Sr2CaB6O12(10-14) (R-3c, rhombohedral), from the bulk band edges; ML-HSE06; ionization potential: 7.75 eV
BaTe3(001)/WS2(0001) heterojunction; ML-r2SCAN+rVV10 with HSE06 band edges; valence offset (film less substrate): -0.91 eV
Mn2MoO6 (P321), (11-21) surface; ML-r2SCAN+rVV10; surface energy: 0.99 J/m2
ZnAl2SnSb4 (I-4, tetragonal); ML-r²SCAN; electronic permittivity: 13.1
Ba3SnO(110) on a hexagonal GdAlO3(11-20) substrate; ML-r2SCAN+rVV10 with HSE06 band edges (remark: this method failed a lab check; 4f levels left out); electron barrier: 1.03 eV
Ni(111)–1L MoSi2N4 interface; ML-r2SCAN+rVV10; unrelaxed work of separation: 0.52 J/m²
Y2BiO2(103) on a MgO2H2(0001) substrate, lattice match 2; ML-r2SCAN+rVV10 with HSE06 band edges (remark: this method failed a lab check); electron barrier: 2.41 eV
Pa3Sn3P2Br28 (C2/m, monoclinic); ML-r2SCAN+rVV10 and PBEsol+U; electronic permittivity: 4.85
La3In electrode on a-ZrO2; ML-r²SCAN (remark: a learned potential made the glass); unrelaxed work of separation: 3.59 J/m²
Fe3GaO6 (Ia-3, cubic), O diffusion via vacancies, ion charge: -2, path: the easiest; ML-HSE06 on a learned potential's paths; migration barrier: 0.94 eV
Ta(110) deposited on SnO(001); ML-r2SCAN+rVV10 with HSE06 band edges; electron barrier: -0.13 eV
SbO2H5I6 (C2/c, monoclinic); ML-r2SCAN+rVV10; bulk modulus: 12.4 GPa
AlB2-type YSi2(11-20) on a cubic CdS(100) substrate; ML-r2SCAN+rVV10 (remark: this method failed a lab check); work of separation: 1.05 J/m²
Mg(10-10) on a PdGa(110) substrate, lattice match 3; ML-r2SCAN+rVV10 (remark: this method failed a lab check); work of separation: 2.28 J/m²
C8H7N3OS (P21/c); ML-r²SCAN; mean linear thermal expansion at 300 K: 21.6 ppm/K
RbBr(100) on a hexagonal MoS2(0001) substrate; ML-r2SCAN+rVV10 (remark: this method failed a lab check); work of separation: 0.23 J/m²
Cu4W3MoO16 (P1), Mo and Cu on each other's sites, charge: 0; ML-r²SCAN; energy to exchange two nearby atoms: 2.94 eV
Ni3ZrO5 (Pc, monoclinic); ML-r2SCAN+U (remark: without LO-TO splitting); highest zone-center phonon: 669 cm-1
melt-quenched amorphous Al0.57Si0.43OxNy (N/(N+O) = 0.34); ML-HSE06 (remark: a learned potential made the glass); predicted gap with tail states: 4.32 eV
Ni3(AsO4)2 (P21/c, monoclinic); ML-r2SCAN+U and HSE06; electronic permittivity: 3.55
RbBa3V3Cu2Se6S3 (Cmcm); ML-r2SCAN+rVV10; electron effective mass: 4.5 m_e
CoNi2Pt2 (R-3m); ML-r2SCAN, quasi-harmonic to first order; mean linear thermal expansion at 300 K by r2SCAN: 11.2 10⁻⁶/K
Gd2Y5SO8F3 (C2/c); ML-r²SCAN; bulk modulus: 127 GPa
melt-quenched amorphous Ge43Ga23Se23Te11; ML-r2SCAN+rVV10 (remark: a learned potential made the glass); density: 5.14 g/cm³